Machine-learning estimates, not calculations

bixbyite Y2O3, In-O pair (In_Y–O_i); surrogate HSE06 hybrid DFT (remark: shallow levels aren't counted); (1+/0) level relative to the valence band maximum: 0.9 eV